Approximate values: calculated results with some random noise added.

For the VBO (first layer − the second layer) of In0.375Ga0.625P/In0.75Al0.25P on GaAs(001), approximate HSE06 + spin-orbit coupling yields about 0.20 eV.
For N on O's site next to Sn on In's site in InGaZnO4 (P2/m, an ordered alloy), we find the approximate HSE06 binding energy of the complex (energy released on pairing) for N(O) (q = -1) + Sn(In) (q = +1) ⇌ (N(O)-Sn(In)) (q = 0) to be 0.33 eV.
Entry for a nearest-neighbor V(P)–Mg(In) pair in zinc blende indium phosphide (F4̄3m) (remark: at or just beyond a band edge in HSE06): approximate HSE06 acceptor level (0/-) below Ec = about 0.23 eV.
Based on approximate HSE06, the binding energy of the complex (energy released on pairing) for neutral defects for S on O's site next to a vacancy of Zn in wurtzite ZnO (P63mc) (remark: S_O–v_Zn can rearrange into a lower defect) is estimated at 2.67 eV.
The approximate HSE06 data give the donor ionization energy (+/0) for Cl on Se's site next to a vacancy of Se in 2H-WSe2 (P63/mmc) as 1.2 eV.
Approximate r²SCAN predicts the lowest calculated energy vs. the NN pair (charge +2, separation 5.13 Å) for a nearest-neighbor Si(In)–Si(In) pair in bixbyite indium(III) oxide (Ia3̄) to be 0.66 eV.
What does approximate r2SCAN+rVV10 with HSE06 band edges give for the n-type Schottky barrier of 1L-GaS in contact with Mo(110) (remark: this method failed a lab check: a barrier's change between two contacts, against spectra)? 0.79 eV.
With exchange and correlation described by approximate HSE06, the double acceptor level (-/2-) above Ev for a nearest-neighbor V(As)–Si(Al) pair in zinc blende aluminum arsenide (remark: Si_Al–v_As(-2) can rearrange into a lower defect; Si_Al–v_As can rearrange into a lower defect; at or just beyond a band edge in HSE06) is about 2.25 eV.
The entry for crystalline TaZr on amorphous ZrO2 with 2 O/nm² between them (remark: a learned potential made the glass) records the approximate r²SCAN unrelaxed work of adhesion as about 3.9 J m⁻².
The approximate r²SCAN functional places the binding energy of the complex (energy released on pairing) for Be(Ga) (q = -1) + S(As) (q = +1) ⇌ (Be(Ga)-S(As)) (q = 0) for a nearest-neighbor S(As)–Be(Ga) pair in zinc blende gallium arsenide at about 0.3 eV.
Evaluating the VBO (bottom layer − the top layer) for the 2D heterostructure WTeSe/ZrSe₂ (remark: this method failed a lab check: barrier for holes) with approximate r2SCAN+rVV10 with HSE06 band edges gives about -0.22 eV.
We consider B on Si's site next to Mg on Si's site in alpha-quartz SiO2 (P3221), for which the approximate HSE06 double acceptor level (-/2-) below Ec is 3.7 eV.
For the segregation energy normalised per defect for the Co Σ27(115) GB with two H interstitials (sites 1 and 3) and Si substituting for Co at the compressed site, the approximate r2SCAN (VASP, mesh ang: 32) value is about -0.2 eV.
If approximate PBE0 is used for Zr on Ga's site next to interstitial H in β-Ga2O3 (C2/m), the resulting binding energy of the complex (energy released on pairing) for Zr(Ga) (q = +1) + Hᵢ (q = +1) ⇌ (Zr(Ga)-Hᵢ) (q = +2) is -0.9 eV.
Our approximate HSE06 estimate of the transition level (2+/0) above Ev for Ge on Al's site next to Zr on Al's site in α-Al2O3 (R-3c) is 4.64 eV.
For the CBO (second layer − the first layer) for the InGaAs (In content 50%)/AlAsSb (Sb content 56.25%) interface, strained to InP (001), the approximate HSE06 + spin-orbit coupling value is 0.73 eV.
When the Sb-on-As substitutional defect at the interface of Al₀.₂₅Ga₀.₇₅As on (001)-oriented GaAs (1.56×10¹⁴ atoms/cm²) is treated with approximate HSE06, the change in the band offsets of Al₀.₂₅Ga₀.₇₅As relative to GaAs is about 0.01 eV.
